ML estimates for real and hypothetical materials (not calculations)

compound, space group, case, functional, remark, result
B1 Be2 F1 O3, P3m1, -, ML-HSE06, -, estimated E_gap 8.55 eV
amorphous Ga13Se65Si22, -, -, ML-HSE06, a learned potential made the glass, estimated electronic gap not counting tail states 2.66 eV
hexagonal BaAl2O4(0001)/rhombohedral BaSnF6(11-20), -, -, ML-r2SCAN+rVV10, this method failed a lab check, work of separation 1.26 J/m²
Ag1 In1 Mg2, P4_222, -, ML-HSE06, -, estimated E_gap 0.00 eV
Hg1 Mg2 Se3, Cc, F on the Se site, ML-HSE06, further charges may be stable, E(+1/0) - E_VBM 1.81 eV
Ce2Zn, C2/c, -, ML-r2SCAN, -, intraband plasma frequency 2.26 eV
Hf2 N5 Y1 Zr1(30-1), Cm, -, ML-r2SCAN, -, surface formation energy 1.44 J/m²
Cu1 Sc1 Se2, C2/m, 300 K, ML-r2SCAN, -, κ_lat without phonon-isotope scattering 2.82 W/(m K)
Lu2Sn2O7, Fd-3m, "F on O's site, in the growth that favours it most", ML-r2SCAN with HSE06 band edges, further charges may be stable, E_form (EF at midgap) -0.09 eV
TaFeS4 (2L), -, -, ML-r2SCAN+rVV10, this method failed a lab check, work of separation 0.339 J/m²
amorphous Ag9Ga10Te81, -, -, ML-r2SCAN+rVV10, a learned potential made the glass, E-modulus 24.8 GPa
Er2 Ge1 Si2, Immm, -, ML-r2SCAN, -, plasma energy ħω_p (r2SCAN) 4.34 eV
"largely disordered HfY/HfO2, with 2 interfacial O atoms per nm²", -, -, ML-r2SCAN, a learned potential made the glass; this method failed a lab check, gate electrode EWF 3.37 eV
Cr3Nb on amorphous HfO2, -, -, ML-r2SCAN, a learned potential made the glass, work per unit area to separate the interface without relaxation 3.07 J/m²
PbZrO3, R-3, -, ML-r2SCANh, without LO-TO splitting, highest Γ-point phonon frequency 658 cm^-1
I41/a BaWO4(001) on P63/mmc BN(0001), -, -, ML-r2SCAN+rVV10, this method failed a lab check, work of separation 0.35 J/m²
cubic LiBr(100)/orthorhombic Si2CN4(100), -, -, ML-r2SCAN+rVV10, this method failed a lab check, work of separation 0.54 J/m²
PbHfO3/CaTi0.75Ge0.25O3 on SrTiO3(001), -, -, an ML model of a dielectric-dependent hybrid with spin–orbit coupling, this method failed a lab check, valence band discontinuity ΔEv (positive if higher in the first layer) 0.99 eV
C1 Pd5(001), P2_1/c, -, ML-r2SCAN, -, work function φ 4.86 eV
Nb3 O9 Y1, C2/m, -, ML-r2SCAN, -, effective mass of holes 3.19 m_0
amorphous As46Te54, -, -, an ML model of a learned potential, -, mass density 5.39 g/cm3
Bi1 Ca2 O6 V1(130), Cmc2_1, -, ML-r2SCAN, -, VBM depth below vacuum 5.21 eV
Rb3Li3Hf2O10, C2/m, "(100) surface, from the bulk band edges", ML-HSE06, -, VBM depth below vacuum 4.22 eV
Cs1 Cu1 Te1, Cmcm, -, ML-HSE06, -, estimated E_gap 2.27 eV